Estimates from a network trained on simulations for real and hypothetical materials (not calculations).

1. HfPd3 on top of silicon (110), with interfacial Se: ML-r2SCAN with HSE06 band edges (remark: this method failed a lab check) Schottky barrier to the conduction band 0.39 eV
2. Ti6Co2Sn in P-3m1, trigonal, (02-21) surface: ML-r²SCAN surface energy 1.84 J m-2
3. MgZr3Ag20Ge in Cmce, orthorhombic: ML-r²SCAN ħω_p 3.32 eV
4. alumina with a largely disordered Tc3Mo overlayer, interfacial oxygen 2 nm⁻²: ML-r²SCAN (remark: a learned potential made the glass) W_sep (unrelaxed) 2.08 J m-2
5. columbium, dilute Cr dopant: ML-r²SCAN heat of solution with respect to the pure elemental solute 0.41 eV
6. InNiSi in P21/m, monoclinic: ML-r²SCAN estimated electronic band gap 0.00 eV
7. P42/mnm MoO2(100) on Pa-3 PtP2(110): ML-r2SCAN+rVV10 (remark: this method failed a lab check) work of separation per unit area 1.18 J m-2
8. CsSmCdS3 in Cmcm: ML-HSE06 (remark: 4f levels left out) estimated electronic band gap 3.58 eV